# Neural-network predictions for real and hypothetical materials (not calculations)

Calculations on a V(S) center in indium sulfide (In2S5) in Cmc21 with ML-DD-RSH-CAM (remark: further charges may be stable) yield a transition level above valence band (0/-1) of 2.0 eV.
With ML-r²SCAN+rVV10 with HSE06 band edges, we obtain for a S(F) center in TaI2F2 in Immm (remark: further charges may be stable) a transition level above valence band (0/-1) of 1.1 eV.
With ML-HSE06, we obtain for a V(B) center in mercury(II) orthoborate in Cmce (remark: further charges may be stable) a transition level above valence band (0/-1) of 1.8 eV.
With ML-HSE06, we obtain for a V(Ca) center in Ca2SrTeO6 in R-3 (remark: further charges may be stable) a transition level above valence band (0/-1) of 1.0 eV.